Estimated by a model fitted to DFT

Task: estimate the ML-r2SCAN+rVV10 result for the interface between AgMg(110) and FeB-type TiSi(210) (remark: this method has passed no lab check, and failed one on pairs that react).
Answer: work of separation (WoS) 1.98 J m⁻²

Task: estimate the ML-r2SCAN+rVV10 result for a film of CaGeN2(110) on KHoS2(0001).
Answer: work of interfacial separation 0.56 J m⁻²

Task: estimate the ML-r2SCAN+rVV10 result for a film of Ti3InN(100) on Ba3P4(100) (remark: this method failed a lab check: work of separation).
Answer: work of interfacial separation 2.55 J m⁻²

Q: What does ML-r2SCAN+rVV10 give for a film of Ni2Si(100) on HfB2(11-20)?
A: The work of interfacial separation is 4.55 J m⁻².

Q: What does ML-r2SCAN+rVV10 give for the interface between Zn(0001) and GeO2(0001) (quartz type) (remark: this method failed a lab check: a work of adhesion's change between two substrates)?
A: The work of separation (WoS) is 0.3 J m⁻².

Task: estimate the ML-r2SCAN+rVV10 result for a film of Mo2B(211) on TbHg(110).
Answer: work of interfacial separation 3.07 J m⁻²

Task: estimate the ML-r2SCAN+rVV10 result for a film of ZrGe(001) on MgAu(110).
Answer: work of interfacial separation 1.8 J m⁻²

Task: estimate the ML-r2SCAN+rVV10 result for Fm-3m Ni(100) on I4/m Zr5Te4(110).
Answer: work of interfacial separation 2.29 J m⁻²